# Approximate values from a learned model for known or invented materials

Formula, Symmetry, Case, Functional, Remark, Result
Cu5TeS3, R3m, (01-18) surface plane, ML-DFT-r2SCAN, -, workfunction 5.37 eV
RuP2(001)/CuInSe2(110) heterojunction, -, -, ML-r2SCAN+rVV10 with HSE06 band edges, -, VBM of RuP2 relative to CuInSe2 0.14 eV
Sr2BePd2S4O17, R-3, -, an ML model of an optimally tuned hybrid with spin-orbit coupling, -, predicted bandgap energy 4.79 eV
Sr3Ga3N5, C2/c, "(001) surface, from the bulk band edges", ML-DFT-r2SCAN, -, ionization energy 2.80 eV
CuZr2O5, P21/c, -, ML-DFT-r2SCAN, -, average linear thermal expansion coefficient at 300 K 6.9 ×10⁻⁶ K⁻¹
GdZrCu4Ge4, P4/mmm, (102) surface, ML-DFT-r2SCAN, -, workfunction 4.17 eV
BaGaCa, P6_3/mmc, (0001) surface plane, ML-DFT-r2SCAN, -, workfunction 2.10 eV
Th5Pt4Cd, Pbam, -, ML-DFT-r2SCAN, -, predicted bandgap energy 0.00 eV
a-SiO2/a-HfO2 interface with Tc–B oxide interlayer (cation ratio 50:50), -, -, ML-DFT-r2SCAN, a learned potential made the glass; this method failed a lab check; the HfO2 is largely crystalline, threshold-voltage change (ΔV_TH) -0.242 V
GaHfN, Pmn21, (100) surface, ML-DFT-r2SCAN, -, workfunction 3.91 eV
TlSn2Te3, P-31m, (11-20) surface plane, ML-r2SCAN+rVV10, -, surface formation energy 0.35 J/m^2
NbMo3Ga2B2, P3m1, -, ML-DFT-r2SCAN, -, E_form -0.36 eV/atom
RbSrTaO4, I4mm, -, ML-DFT-r2SCAN, -, hole mass 2.76 m0
P-1 Bi4O7(010) on P63/mmc MnTe(10-10), -, -, ML-r2SCAN+rVV10, this method failed a lab check, work of separation W_sep 0.40 J/m^2
ZnCoGe2O6, P2/c, -, ML-r2SCAN+U and HSE06, -, ε_∞ 3.55
Ca3SiSn6Te9Se, P21/c, -, ML-r2SCAN+rVV10, -, E_form -0.73 eV/atom